Values estimated by a neural network for materials that may not exist:

Compound  Symmetry  System  Theory  Remark  Result
junction between In₀.₈₇₅Al₀.₁₂₅As₀.₀₆₂₅P₀.₉₃₇₅ and Al₀.₆₂₅Ga₀.₃₇₅As₀.₅₆₂₅Sb₀.₄₃₇₅ on GaSb(110)  -  -  ML-HSE06 + spin-orbit coupling  this method failed a lab check  VBM of the first layer relative to the second layer -0.45 eV
amorphous Si₀.₇₄Ba₀.₂₆O₁.₁₆N₀.₃₈₇  -  -  ML-r2SCAN  a learned potential made the glass  ε_s 8.6
TiCl₃ bilayer (space group No. 151)  -  -  ML-r2SCAN+rVV10  this method failed a lab check  work of adhesion 0.187 J/m2
junction between Al₀.₁₈₇₅Ga₀.₈₁₂₅P and Al₀.₈₇₅Ga₀.₁₂₅P on GaP(001)  -  -  ML-HSE06 + spin-orbit coupling  this method failed a lab check  CBM of the second layer relative to the first layer -0.43 eV
CsNaO₅SmTa  No. 10  -  ML-HSE06  -  ε_∞ 3.25
Cl₇RhTi  No. 48  -  ML-r2SCAN+U+rVV10  -  hole effective mass m_p* 5.6 mₑ
As₄Ba₉In₆P₈(001) slab  No. 62  from the bulk band edges  ML-r2SCAN+rVV10  -  ionization potential (IP) 3.07 eV
lead monoselenide  No. 63  Fe interstitial defect (Feᵢ)  an ML model of the study of a defect (r2SCAN+rVV10, against HSE06's band edges)  further charges may be stable  ΔE_f of the defect at midgap under optimal growth conditions for its formation 1.18 eV
Dy₂O₃(110) (Ia3̄) deposited on SrTe(100) (Fm3̄m)  -  -  ML-r2SCAN+rVV10  this method failed a lab check  interfacial work of separation 0.69 J/m2
Mg₃S₂₃Sn₃Y₉Zn₂  No. 15  Mg on the Y site (MgY)  ML-HSE06  further charges may be stable  (0/−) charge transition level above the VBM 0.30 eV
Pt₄RhSc₅(113) slab  No. 123  -  ML-r2SCAN  -  O adsorption energy (r2SCAN) -2.26 eV
BIrNa₂  No. 71  -  ML-r2SCAN  -  plasma frequency ω_p 4.75 eV
β-Al0.5Ga1.5O3/β-Al0.25In0.25Ga1.5O3 on β-Al0.25Ga1.75O3(010)  -  -  an ML model of a dielectric-dependent hybrid + spin-orbit coupling  this method failed a lab check  VBM of the first layer relative to the second layer 0.04 eV
VNi2 on BeTe(110)  -  -  ML-r2SCAN  -  interfacial energy 1.29 J/m2
R-3m Ba3P2O8(0001) on Fm-3m AgCl(110)  -  -  ML-r2SCAN+rVV10  this method failed a lab check  interfacial work of separation 0.52 J/m2
TaB on BeTe(001)  -  -  ML-r2SCAN with HSE06 band edges  this method failed a lab check  Schottky barrier to the conduction band 1.98 eV